These calculated values have been blurred a little, so none is exact.

Within approximate r2SCAN, the Em (3D) for F migration by the vacancy mechanism in SnO2 (P42/mnm, rutile, on O's site, paired with a vacancy of O, charge +1) (remark: The lowest form has the vacancy as far from the guest as the definition allows, so they may repel, and be kept together only by the definition; In r2SCAN, at the highest saddle, a mostly filled level lies 0.13 eV above the host's conduction edge, so with that method's gap the defect may not hold this charge there) comes to about 2.59 eV.
Modelling Cl-doped Rh at 650 K with approximate r2SCAN, one finds that the free energy of grain boundary segregation is -1.46 eV.
Property: conduction-band edge of MoSeS above that of PdSe2; system: a MoSeS/PdSe2 van der Waals heterostructure; approximate r2SCAN+rVV10 with HSE06 band edges value: -0.4 eV.
For In0.375Al0.125Ga0.5As0.9375Sb0.0625/AlAs0.875Sb0.125 on InP(001), approximate HSE06+SOC gives the conduction-band edge of AlAs0.875Sb0.125 above that of In0.375Al0.125Ga0.5As0.9375Sb0.0625 as about 0.37 eV.
Applied to substitutional Si on the Al or Ga site at the Al0.25Ga0.75As/GaAs(001) heterointerface (0.78 × 10¹⁴ atoms per square centimeter), approximate r2SCAN gives the segregation energy E_seg from the GaAs interior as about 0.02 eV.
For the segregation energy normalized by the number of defects of a (20-21) ruthenium grain boundary with oxygen and carbon in interstices 1 and 3, respectively, and fluorine replacing the host atom at the spacious site, approximate r2SCAN (Ansatz, relaxing) yields about -1.63 eV.
Result for an interstitial Cu atom neighboring Ca replacing Al in α-Al2O3 (No. 167), approximate HSE06 level, Eb (positive = bound) for neutral pair from neutral constituents: about 7.23 eV.
The approximate r2SCAN number for the (0 0 1) in-plane migration barrier of diffusion of interstitial Ag in bulk 2H-WS2 (No. 194, +1 charge state) is 0.5 eV.
Approximate HSE06 predicts the metastable ε(-1/-2) − Ev for Si on Y's site next to a vacancy of Y in cubic Y2O3 (Ia-3) to be about 2.05 eV.
Modelling a vacant La site neighboring F replacing O in rhombohedral AlLaO3 with approximate HSE06, one finds that the Eb (positive = bound) for neutral pair from neutral constituents is 5.62 eV.
The value we adopt for the approximate HSE06 Eb (positive = bound) for p-type limit, EF = Ev of Si replacing Zn neighboring Cl replacing O in wurtzite ZnO (No. 186) is -1.24 eV.
Approximate HSE06 predicts the Eb (positive = bound) for p-type limit, EF = Ev for Be on C's site next to N on C's site in C (Fd-3m) to be 2.26 eV.
Within the approximate r2SCAN approximation, the Em (3D) for S migration by the interstitial mechanism in GaSb (F-43m, zinc-blende, charge 0) (remark: The final single points moved r2SCAN's barrier by -0.23 eV, so it depends on the k-points, or on which electronic state a run finds) takes the value about 0.6 eV.
At the approximate r2SCAN level, the Eb (positive = bound) for (Mg(Al)-Mg(Al))[0] formed from Mg(Al)[0] + Mg(Al)[0] for Mg replacing Al neighboring Mg replacing Al in α-Al2O3 is about 0.10 eV.
According to approximate HSE06+SOC, the conduction-band edge of In0.3125Al0.25Ga0.4375As above that of Al0.25Ga0.75As0.8125P0.1875 for Al0.25Ga0.75As0.8125P0.1875/In0.3125Al0.25Ga0.4375As on GaAs(001) equals -0.28 eV.
Here the work of separation with slabs frozen at the interface geometry for largely disordered MoTl on amorphous HfO2 with 4.5 O/nm² between them (remark: a learned potential made the glass) is given by approximate r2SCAN as about 1.99 J m-2.
